Machine-learning estimates, not calculations

We ran ML-predicted HSE06 on a beryllium atom at an interstitial site beside magnesium substituting for hafnium in m-HfO2 and found that its energy lowering upon pairing, Mg_Hf(-2) + Be_i(+2) → Mg_Hf–Be_i(0) is 1.91 eV. When a nearest-neighbor pair of an O_i interstitial and substitutional Y on the Zr sublattice in monoclinic ZrO2 is calculated with ML-HSE06 (remark: shallow levels aren't counted), the thermodynamic +2/+1 level above the valence band is 0.43 eV. When the W-on-Ga substitution immediately neighbouring Re substituting for Ga in wurtzite GaN is calculated with ML-predicted HSE06 (remark: shallow levels aren't counted), the ε(+5/+4) above the valence band maximum is 0.35 eV. We ran ML-predicted HSE06 on one Mn atom in an interstitial position paired with a single Cr interstitial at nearest-neighbour distance in α-Al2O3 and found that its pair binding energy at total charge +3 is 0.06 eV. We ran ML-estimated r2SCAN on the Ca_Ga–V_Ga complex in charge state -4 in GaP [F-43m] (zinc-blende) and found that its rate-limiting migration barrier is 2.23 eV. We ran ML-predicted HSE06 on a silicon vacancy beside silver replacing a silicon atom in diamond cubic Si [Fd-3m] (remark: shallow levels aren't counted) and found that its location of ε(-1/-2) above the valence band edge is 1.1 eV. When interstitially diffusing Cr carrying total charge 0 in rock-salt MgO is calculated with ML-predicted HSE06, the activation energy for migration is 0.36 eV. We ran ML-predicted HSE06 on interstitial Fe in charge state +1 in zircon, ZrSiO4 and found that its migration barrier is 0.39 eV. We ran ML-estimated HSE06 on a single C interstitial adjacent to La on the Ca sublattice in CaF2 [Fm-3m] and found that its binding energy associated with La_Ca(+1) + C_i(-1) → La_Ca–C_i(0) is 0.92 eV. We ran estimated HSE06 on a complex of one In atom in place of a host Si atom and P substituting for C at nearest-neighbour separation in 4H-SiC [P63mc] (remark: shallow levels aren't counted) and found that its E_C − ε(+1/0) is 3.08 eV. We ran ML-r2SCAN on vacancy-assisted Zn on C sites (with V_C) in the +2 charge state in diamond and found that its rate-limiting migration barrier is 7.35 eV. When the Re-on-Zn substitution and the Ni_i defect side by side in wurtzite ZnO [P63mc] is calculated with ML-predicted HSE06, the binding energy (positive if they attract) (Re_Zn(+2) + Ni_i(+1) → Re_Zn–Ni_i(+3)) is -0.8 eV.